ML-r²SCAN+rVV10 predicts that Zn (0001)/MgWO4 (−111) (remark: this method failed a lab check) has an interface separation energy of 0.41 J m-2.
ML-DFT-r2SCAN predicts that an YRu3Zn2(20-21) slab (space group P6/mmm, #191) has a WF of 4.09 eV.
ML-r²SCAN with HSE06 band edges gives S on As's site in VRuAs (space group F-43m) (in the growth that favours it most) (remark: further charges may be stable) an energy of defect formation with the Fermi level at the gap centre of 1.59 eV.
ML-DFT-r2SCAN predicts that SiO2/HfO2 (amorphous, oxide dipole layer with Na/Sc = 75/25) (remark: a learned potential made the glass; this method failed a lab check; the HfO2 is largely crystalline) has a shift in threshold voltage of -1.308 V.
ML-DFT-HSE06 predicts that Li2Mg3SnP4 (space group P41212) has an estimated Eg of 1.91 eV.
ML-DFT-HSE06 predicts that CrV6Sb3O24 (space group R3) has an estimated Eg of 3.45 eV.
ML-DFT-r2SCAN predicts that a Hf4HN2(131) slab (space group Cmcm, #63) has a γ_surf of 2.10 J m-2.
ML-DFT-HSE06 gives Ti8W4O16(TaO4)(PO4)7 (space group P1, #1) an estimated Eg of 3.85 eV.
ML-DFT-HSE06 predicts that ScGa31O48 (space group R3, #146) has an estimated Eg of 4.56 eV.
ML-DFT-HSE06 predicts that C17H16N2 (space group P-1, #2) has an estimated Eg of 3.45 eV.
ML-DFT-r2SCAN predicts that Pt6AuZn2 (space group P2221, #17) has an elastic shear modulus of 60 GPa.
ML-r²SCAN+rVV10 with HSE06 band edges predicts that I4/mcm Co2B(110) on I4/mmm Ca4Bi2O(001) (remark: this method failed a lab check) has an electron barrier height of 0.68 eV.
ML-DFT-r2SCAN gives the (010) surface of CaMgCd2Hg4Te8 (space group C2) a γ_surf of 0.20 J m-2.
ML-DFT-r2SCAN gives Ca2Ag9Sn (space group R-3m, #166) an estimated Eg of 0.00 eV.
ML-DFT-r2SCAN gives Ba2CaO3 (space group Fddd, #70) (evaluated at temperature T = 300 K) an isotope-pure lattice thermal conductivity (LTC) of 1.97 W/(m K).
ML-r²SCAN+rVV10 with HSE06 band edges predicts that SmRh (111)/NiPS3 (001) (remark: this method failed a lab check; 4f levels left out) has an electron barrier height of 1.02 eV.
ML-DFT-r2SCAN gives ScTi12Zn2In11Co4 (space group P4/nmm, #129) a heat of formation of -0.30 eV per atom.
ML-DFT-r2SCAN predicts that V47As7Ir8Ru6 (space group Cm) has an estimated Eg of 0.00 eV.
ML-DFT-r2SCAN predicts that YZr2ScTa14Ti2Pd4 (space group P-3m1, #164) has a bulk modulus B of 159 GPa.
ML-r²SCAN+rVV10 gives the IrTe2/ZrS2 monolayer junction a work per unit area to rigidly separate the interface of 0.28 J m-2.
ML-r²SCAN with HSE06 band edges predicts that an AuCu/Si (111) stack (remark: this method failed a lab check) has an electron barrier height of 0.70 eV.
ML-DFT-r2SCAN gives the (100) surface of Sc3Nb4Si2Ge3 (space group Cmmm) a WF of 4.19 eV.
ML-DFT-r2SCAN predicts that the (011) surface of NaGa4W3Re4O27 (space group Pmc21) has a WF of 5.57 eV.
ML-DFT-r2SCAN gives amorphous As66B20P10Ge4 oxide (remark: a learned potential made the glass) a DC dielectric constant of 7.28.
ML-r²SCAN+rVV10 with HSE06 band edges gives Cd (0001)/NaTaO3 (010) an electron barrier height of 0.46 eV.
ML-r²SCAN with HSE06 band edges gives F_O in perovskite BiInO3 (space group Pna21, #33) (remark: further charges may be stable) a (1+/0) CTL above the VBM of 3.35 eV.
ML-r²SCAN+rVV10 gives amorphous Fe30Cu47H23 at 2.415 g/cm³ (remark: a learned potential made the glass) an energy of formation of 0.31 eV per atom.
ML-HSE06 with spin–orbit coupling gives the ZnMgTe (18.75% Zn)–Zn0.1875Mg0.8125Se0.25Te0.75 heterointerface, (001) orientation, at the in-plane lattice constant of CdTe (remark: this method failed a lab check) a band offset CBM(Zn0.1875Mg0.8125Se0.25Te0.75) − CBM(Zn0.1875Mg0.8125Te) of -0.25 eV.
ML-DFT-r2SCAN gives the (0001) surface of Zr12Zn4C9Sn6 (space group P-31m) a ΔE_H2O* (r2SCAN) of -0.35 eV.
ML-DFT-r2SCAN gives neutral Vac_O in GaBiO3 (space group R3c, #161) (O-rich) a defect formation enthalpy ΔHf of 4.41 eV.
ML-r²SCAN+rVV10 predicts that the (20-1) surface of AlSe (space group C2/m) has a valence band maximum below the vacuum level of 5.67 eV.
ML-DFT-r2SCAN gives a GaNbO4(010) slab (space group Pnc2, #30) a valence band maximum below the vacuum level of 7.95 eV.